C5H5BO4 (P2_1/c)
functional: ML-GW (G0W0 from r2SCAN)
predicted VBM–CBM gap: 6.08 eV

PdPtZn2(101) surface (I4/mmm)
functional: ML-r2SCAN
vacuum work function: 4.49 eV